Machine-learning estimates, not calculations

estimated r2SCAN+rVV10 gives MnGa(001) [P4/mmm] grown on SnO$_{2}$(101) [P4$_{2}$/mnm] (remark: this method failed a lab check: work of separation) a W$_{sep}$ of 3.37 J/m².
estimated r2SCAN+rVV10 predicts that CuMnAs(100) [P4/nmm] grown on GeSe(100) [Pnma] (remark: this method failed a lab check: work of separation) has a W$_{sep}$ of 0.99 J/m².
estimated r2SCAN+rVV10 predicts that Immm V3B4(112) on I4/mmm K2UO4(001) (remark: this method failed a lab check: work of separation) has a W$_{sep}$ of 0.66 J/m².
estimated r2SCAN+rVV10 predicts that Mn$_{3}$Ga(001) [I4/mmm] grown on KH(110) [Fm$\bar{3}$m] (remark: this method failed a lab check: work of separation) has a W$_{sep}$ of 0.85 J/m².
estimated r2SCAN+rVV10 gives I4/mcm Fe2B(101) on P6422 TaSi2(0001) a W$_{sep}$ of 4.39 J/m².
estimated r2SCAN+rVV10 gives HfSiO$_{4}$(100) covered by Os(0001) (remark: this method failed a lab check: a work of adhesion's change between two substrates) a W$_{sep}$ of 1.09 J/m².
estimated r2SCAN+rVV10 gives Fm-3m Au(110) on Pm-3m TmIn3(110) a W$_{sep}$ of 2.62 J/m².
estimated r2SCAN+rVV10 predicts that HoS(100) [Fm$\bar{3}$m] grown on CrB(111) [Cmcm] has a W$_{sep}$ of 2.03 J/m².
estimated r2SCAN+rVV10 gives AlN(10$\bar{1}$0) [P6$_{3}$mc] grown on LiO(10$\bar{1}$0) [P6$_{3}$/mmc] a W$_{sep}$ of 1.19 J/m².
estimated r2SCAN+rVV10 predicts that NiSi(001) [Pnma] grown on HfO$_{2}$(010) [Pbca] (remark: this method failed a lab check: work of separation) has a W$_{sep}$ of 1.72 J/m².
estimated r2SCAN+rVV10 predicts that Zn(10$\bar{1}$0) [P6$_{3}$/mmc] grown on ZrH$_{2}$(112) [I4/mmm] has a W$_{sep}$ of 2.17 J/m².
estimated r2SCAN+rVV10 gives P6/mmm ThNi2(10-10) on I41/amd TiO2(101) (remark: this method failed a lab check: work of separation) a W$_{sep}$ of 1.89 J/m².
estimated r2SCAN+rVV10 predicts that P6/mmm SrPd5(0001) on Fm-3m Ir2P(110) has a W$_{sep}$ of 3.46 J/m².
estimated r2SCAN+rVV10 gives Ti$_{2}$N(110) [P4$_{2}$/mnm] grown on TiAlN$_{2}$(001) [P4/mmm] [rock salt (100)] a W$_{sep}$ of 3.61 J/m².
estimated r2SCAN+rVV10 predicts that Pd(100) [Fm$\bar{3}$m] grown on Bi$_{2}$Te$_{2}$Se(0001) [R$\bar{3}$m] (remark: this method failed a lab check: work of separation) has a W$_{sep}$ of 1.58 J/m².
estimated r2SCAN+rVV10 gives Fd-3m YPt2(111) on Pm-3m HoTl(111) a W$_{sep}$ of 3.55 J/m².